1. CaScO(BiO3) (Pnma): ML-r²SCAN intensity of the strongest IR band 1253 km/mol
2. YNb3Se6 (P321): ML-r²SCAN intensity of the strongest IR band 322 km/mol
3. BaLaCuTe3 (Cmcm): ML-r2SCAN+rVV10 and r2SCAN intensity of the strongest IR band 317 km/mol
4. CdBPO5 (P3221): ML-r²SCAN intensity of the strongest IR band 1662 km/mol